Machine-learning estimates for real and hypothetical materials.

| Crystal | Functional | Remark | Electron barrier [eV] |
|---|---|---|---|
| amorphous Ti0.8In0.2O1.9 on GaN | ML-r2SCAN with hybrid band edges | a learned potential made the glass; this method failed a lab check | 0.5 |
| SiGe channel with an a-Ge₀.₉Ta₀.₁O₂.₀₅ dielectric | ML-r2SCAN with hybrid band edges | a learned potential made the glass; this method failed a lab check | 1.0 |
| 4H-SiC channel with an a-Tm₀.₆Hf₀.₄O₁.₇ dielectric | ML-r2SCAN with hybrid band edges | a learned potential made the glass; this method failed a lab check; 4f levels left out | 0.4 |
| WSe₂ monolayer channel with an a-Nb₀.₉Y₀.₁O₁.₇₅N₀.₄₄ dielectric | ML-r2SCAN with hybrid band edges | a learned potential made the glass; this method failed a lab check | -0.5 |
| MoTe₂ monolayer channel with an a-Si₀.₆B₀.₄O₁.₈ dielectric | ML-r2SCAN with hybrid band edges | a learned potential made the glass; this method failed a lab check | 2.8 |
| amorphous Y0.9Hf0.1O1.55 on GaN | ML-r2SCAN with hybrid band edges | a learned potential made the glass; this method failed a lab check | 1.4 |
| WSe₂ monolayer channel with an a-Tm₀.₆Ga₀.₄O₁.₅ dielectric | ML-r2SCAN with hybrid band edges | a learned potential made the glass; this method failed a lab check; 4f levels left out | 1.4 |
| amorphous Si0.7Nd0.3O1.13N0.48 on 4H-SiC | ML-r2SCAN with hybrid band edges | a learned potential made the glass; this method failed a lab check; 4f levels left out | 1.7 |